Estimated by a model fitted to DFT

{"compound": "gold(111)/tungsten disilicide (110) stack", "method": "ML-estimated r2SCAN+rVV10", "remark": "this method has passed no lab check, and failed one on pairs that react", "work of separation (WoS) [J/m^2]": 2.6}
{"compound": "lead sulfide (110) on AlGaAs2(100) [zincblende (110)]", "method": "ML-estimated r2SCAN+rVV10", "work of interfacial separation [J/m^2]": 1.2}
{"compound": "Pnma Ir2Si(010) on Pm-3m TbMg(100)", "method": "ML-estimated r2SCAN+rVV10", "work of interfacial separation [J/m^2]": 3.9}
{"compound": "Fm-3m TbAs(100) on P63/mmc Ti(10-11)", "method": "ML-estimated r2SCAN+rVV10", "work of interfacial separation [J/m^2]": 2.6}
{"compound": "hafnium(0001)/hafnium carbide (110) stack", "method": "ML-estimated r2SCAN+rVV10", "remark": "this method has passed no lab check, and failed one on pairs that react", "work of separation (WoS) [J/m^2]": 4.7}
{"compound": "R3c LiNbO3(11-20) on R-3 MgPdF6(11-20)", "method": "ML-estimated r2SCAN+rVV10", "work of interfacial separation [J/m^2]": 0.7}
{"compound": "hexagonal cadmium sulfide (0001)B on lanthanum oxyselenide (0001)", "method": "ML-estimated r2SCAN+rVV10", "work of interfacial separation [J/m^2]": 0.8}
{"compound": "HgIn(11-20) on indium(110)", "method": "ML-estimated r2SCAN+rVV10", "work of interfacial separation [J/m^2]": 1}
{"compound": "Pm-3m TiRe(100) on P63/mmc Mo2GaC(0001)", "method": "ML-estimated r2SCAN+rVV10", "work of interfacial separation [J/m^2]": 5.9}
{"compound": "titanium aluminide (101)/TaN-terminated ditantalum nitride (−12−11) stack", "method": "ML-estimated r2SCAN+rVV10", "remark": "this method has passed no lab check, and failed one on pairs that react", "work of separation (WoS) [J/m^2]": 3.9}
{"compound": "ThNi2(10-11) on tantalum carbide (100)", "method": "ML-estimated r2SCAN+rVV10", "work of interfacial separation [J/m^2]": 2.5}
{"compound": "VTc(100) on cadmium telluride (100)", "method": "ML-estimated r2SCAN+rVV10", "remark": "this method failed a lab check: work of separation", "work of interfacial separation [J/m^2]": 2.3}
{"compound": "niobium arsenide (001) on cesium bromide (110)", "method": "ML-estimated r2SCAN+rVV10", "remark": "this method failed a lab check: work of separation", "work of interfacial separation [J/m^2]": 0.8}
{"compound": "Fm-3m Co2MnAl(110) on I-42d CuGaS2(101)", "method": "ML-estimated r2SCAN+rVV10", "remark": "this method failed a lab check: work of separation", "work of interfacial separation [J/m^2]": 1.8}
{"compound": "platinum digermanide (110) on bismuth indate (100)", "method": "ML-estimated r2SCAN+rVV10", "remark": "this method failed a lab check: work of separation", "work of interfacial separation [J/m^2]": 1.2}
{"compound": "K2Pt(110) on barium stannate (110)", "method": "ML-estimated r2SCAN+rVV10", "work of interfacial separation [J/m^2]": 1.3}
{"compound": "trimolybdenum silicide (110) on gold(111)", "method": "ML-estimated r2SCAN+rVV10", "work of interfacial separation [J/m^2]": 3.5}
{"compound": "Fm-3m Th(110) on Fm-3m Al(110)", "method": "ML-estimated r2SCAN+rVV10", "work of interfacial separation [J/m^2]": 2.5}
{"compound": "YGa2(10-11) on yttrium disilicate (110)", "method": "ML-estimated r2SCAN+rVV10", "remark": "this method failed a lab check: work of separation", "work of interfacial separation [J/m^2]": 1.3}
{"compound": "P6/mmm YCu5(10-10) on P63/mmc BaAgSb(10-10)", "method": "ML-estimated r2SCAN+rVV10", "remark": "this method failed a lab check: work of separation", "work of interfacial separation [J/m^2]": 1.2}
{"compound": "gold(100) on tellurium trioxide (11-20)", "method": "ML-estimated r2SCAN+rVV10", "remark": "this method failed a lab check: work of separation", "work of interfacial separation [J/m^2]": 1.6}
{"compound": "ruthenium aluminide (110) on gallium arsenide (110)", "method": "ML-estimated r2SCAN+rVV10", "remark": "this method failed a lab check: work of separation", "work of interfacial separation [J/m^2]": 2.2}
{"compound": "ThIr5(10-10) on Y4C5(110)", "method": "ML-estimated r2SCAN+rVV10", "work of interfacial separation [J/m^2]": 3.1}
{"compound": "titanium digermanide (111) on zirconium silicon sulfide (001)", "method": "ML-estimated r2SCAN+rVV10", "work of interfacial separation [J/m^2]": 0.5}
{"compound": "tantalum(110)/Ti-terminated pentatitanium trisilicide (10−11) stack", "method": "ML-estimated r2SCAN+rVV10", "remark": "this method has passed no lab check, and failed one on pairs that react", "work of separation (WoS) [J/m^2]": 4.1}
{"compound": "NbRh3(100) on FeNi3(110)", "method": "ML-estimated r2SCAN+rVV10", "work of interfacial separation [J/m^2]": 4.7}
{"compound": "F-43m BP(110) on C2/m BaBiO3(111)", "method": "ML-estimated r2SCAN+rVV10", "work of interfacial separation [J/m^2]": 2}
{"compound": "Fm-3m Co2MnGe(111) on Pm-3n Cr3Si(111)", "method": "ML-estimated r2SCAN+rVV10", "work of interfacial separation [J/m^2]": 5.4}
{"compound": "tin(101) on dysprosium dihydride (111)", "method": "ML-estimated r2SCAN+rVV10", "work of interfacial separation [J/m^2]": 1.4}
{"compound": "BaAg5(11-21) on boron suboxide (01-12)", "method": "ML-estimated r2SCAN+rVV10", "remark": "this method failed a lab check: work of separation", "work of interfacial separation [J/m^2]": 2.4}
{"compound": "P63/mmc LaSeF(10-10) on Pca21 PtGeSe(100)", "method": "ML-estimated r2SCAN+rVV10", "work of interfacial separation [J/m^2]": 0.6}
{"compound": "Na(110) on NiSi(011) (MnP structure)", "method": "ML-estimated r2SCAN+rVV10", "remark": "this method has passed no lab check, and failed one on pairs that react", "work of separation (WoS) [J/m^2]": 1.6}